trigonal Al4C2SeS (P3m1, trigonal) was studied in ML-DFT-r2SCAN, where its directionally averaged lattice thermal conductivity κ_l at 300 K for a monoisotopic composition (Peierls–Boltzmann equation, r2SCAN) equals 57 W/(m·K).

Within ML-r2SCAN+rVV10, Ba2Ge2Te2S5 (Fdd2) (temperature: 300) is found to have a directionally averaged lattice thermal conductivity κ_l at 300 K for a monoisotopic composition (Peierls–Boltzmann equation, r2SCAN) of 0.5 W/(m·K).

Within ML-r2SCAN+rVV10, CsKP2S2O4 (P21) (at 300 K) is found to have a monoisotopic lattice thermal conductivity of 0.5 W/(m·K).

cubic ordered GaAs0.875P0.125 (F-43m, cubic) (absolute temperature 300 K) was studied in ML-DFT-r2SCAN, where its monoisotopic lattice thermal conductivity equals 38 W/(m·K).